Estimates, from a fitted model

For each compound: ML-estimated work function [eV]; ML-estimated formation enthalpy [eV/at.]; ML-estimated shear modulus [gigapascals]
Hf<sub>6</sub>Ba, 2.60 -0.02 35.9
CoHgO<sub>2</sub>, 5.20 -0.95 38.8
La<sub>2.1</sub>Sr<sub>0.9</sub>Mn<sub>2</sub>O<sub>7</sub>, 3.79 -3.05 69
La<sub>1.28</sub>Sr<sub>1.72</sub>Mn<sub>2</sub>O<sub>7</sub>, 4.00 -2.90 76
MgLi<sub>2</sub>Ge [P-43m, #215], 3.06 -0.42 36.1
C<sub>0.92</sub>N<sub>0.08</sub>, 4.86 0.06 101
SnAs<sub>2</sub>S<sub>6</sub>, 5.13 -0.25 13.5
Ce<sub>0.8</sub>La<sub>0.2</sub>Sn<sub>6.09</sub>, 4.11 -0.35 24.2
TaCrNiO5, 5.33 -2.40 86
BaCuSeF<sub>0.99</sub>O<sub>0.01</sub>, 4.83 -2.23 27.2
Cu<sub>3</sub>Ga<sub>4</sub>C<sub>3</sub>N<sub>3</sub>O<sub>9</sub>, 5.28 -1.20 21.5
La3Pd4, 2.99 -0.89 19.2
BaRu, 2.19 0.14 11.7
Ba<sub>0.2</sub>Pb<sub>0.8</sub>Se, 4.49 -0.84 24.4
Ga<sub>0.89</sub>Ag<sub>0.11</sub>, 4.24 -0.05 23.1
SnBaSeF, 3.87 -2.27 21.7
Pd<sub>0.96</sub>Ni<sub>0.04</sub>, 5.33 -0.01 48.7
As<sub>0.02</sub>P<sub>0.98</sub>, 4.41 -0.02 20.3
ScGeTe [R-3m, #166], 4.75 -0.96 34.5
Ce<sub>0.48</sub>Sr<sub>0.52</sub>O<sub>6</sub>, 5.36 -1.06 12.0
Pt<sub>2</sub>O, 5.52 -0.12 44.7
Y2Se3, 4.27 -2.14 25.8
La<sub>0.27</sub>Ca<sub>0.73</sub>B<sub>6</sub>, 2.60 -0.44 120
CuBaOF, 4.11 -2.48 22.0
Re<sub>0.98</sub>Sb<sub>0.02</sub> [P6<sub>3</sub>/mmc, #194], 5.14 -0.04 168
AgLa<sub>3</sub>S<sub>5</sub>, 4.12 -2.07 32.6
AsN, 5.03 0.16 44.8
InSr, 2.94 -0.50 15.9